Crystal  Symmetry  Theory  Incompressibility K [GPa]
ScGaIrZr<sub>2</sub>  #119  ML-DFT (r2SCAN)  126